# Machine-learning estimates for real and hypothetical materials

| Compound | Case | Method | Impurity solution energy relative to its pure element [eV] |
|---|---|---|---|
| gold (Au) | dilute limit of Te doping | ML-r²SCAN | 0.9 |